Throughout this document, values are a machine-learned model's estimates of what the named functional would produce, not calculations or measurements. Some random noise has been added.

Result for TiN(001)/rock salt-type TaN(001) with B at 3.9 atoms per nm² between film and substrate (remark: not checked against measurements), ML-estimated r2SCAN level, relaxed separation work: 1.92 J/m2.
The predicted work of separation for an interface holding F at an areal density of 4.9 nm^-2 between TiN(001) and TaN-ended Ta2N(-12-11) (ε-Fe2N structure) (remark: this method has passed no lab check, and failed one on pairs that react), using ML-estimated r2SCAN+rVV10, is 1.0 J/m2.
The value we adopt for the ML-estimated HSE06 binding energy (neutral pair relative to its separate neutral parts, positive if bound) of a pair of adjacent defects in bulk 2H-WS2 comprising one C atom in an interstitial position and substitutional O on the S site is about 0.86 eV.
For Os(0001) on HfO2(101) (tetragonal zirconia structure) with a sheet density of 1.3e15 S atoms per cm² between them (remark: this method failed a lab check: a work of adhesion's change between two substrates), the relaxed separation work (lower of the values for leaving the impurity on the film or on the substrate) expected from ML-estimated r2SCAN+rVV10 is 0.56 J/m².
ML-estimated r2SCAN relaxed work of separation for Cu(111) on β-gallia-type Ga2O3(010) with 5.8 B atoms per square nanometre between them (remark: not checked against measurements): 1.2 J/m2.
ML-estimated r2SCAN+rVV10 | an interface holding 8.2 atoms of Al per square nanometre between K(110) and rock salt-type TaN(110) (remark: this method has passed no lab check, and failed one on pairs that react) | relaxed work of separation (impurity left on the energetically preferred surface) | 1.1 J/m²
Property: segregation energy (final minus initial energy as the dopant leaves the semiconductor interior for the best interface site); system: an interstitial Zr atom at the TiAl3/Ge(111) interface (remark: an idealized interface); ML-estimated r2SCAN value: -2.73 eV.
Result for a single Sc interstitial at the boundary between Ge(111) and a film of Er5Si3 (Mn5Si3 type) (remark: an idealized interface), ML-estimated r2SCAN level, interfacial dopant segregation energy: -1.60 eV.
Method: ML-estimated r2SCAN; property: minimum segregation energy (interface minus semiconductor interior, at the most favourable site); structure: the HfGe2 (C49)/Si(001) heterointerface hosting the B_i defect (remark: an idealized interface); value: -3.3 eV.
